Estimated by a model fitted to DFT

* Pnma Na2S5(110) on P-4m2 AlGaAs2(100) [zincblende (110)]: ML-predicted r2SCAN+rVV10 work of separation 0.66 J/m²
* Zn(0001) on BaO-ended BaTiO3(001) (cubic perovskite structure): ML-predicted r2SCAN+rVV10 (remark: this method failed a lab check: a work of adhesion's change between two substrates) work of separation 0.58 J/m²
* Ru(0001) in contact with Ta$_2$C(0001) (anti-CdI2 type): ML-predicted r2SCAN+rVV10 (remark: this method has passed no lab check, and failed one on pairs that react) work of separation 6.14 J/m²
* Ba(110) in contact with NbN(110) (rock salt type): ML-predicted r2SCAN+rVV10 (remark: this method has passed no lab check, and failed one on pairs that react) work of separation 2.37 J/m²
* orthorhombic ZnAs(010) on rhombohedral GeSb$_2$Te$_4$(0001): ML-predicted r2SCAN+rVV10 work of separation 0.33 J/m²
* P63/mmc WS2(0001) on Pbca ZnAs(010): ML-predicted r2SCAN+rVV10 work of separation 0.28 J/m²
* rhombohedral Pt$_3$Te$_4$(0001) on rhombohedral RbLuS$_2$(0001): ML-predicted r2SCAN+rVV10 (remark: this method failed a lab check: work of separation) work of separation 0.34 J/m²
* Hf(0001) in contact with SrF$_2$(111) (fluorite type): ML-predicted r2SCAN+rVV10 (remark: this method failed a lab check: a work of adhesion's change between two substrates) work of separation 0.79 J/m²